Approximate values from a learned model.

Calculations on amorphous Ni87Y13 with ML-DFT (r2SCAN) (remark: a learned potential made the glass) yield an E_form of -0.06 eV per atom.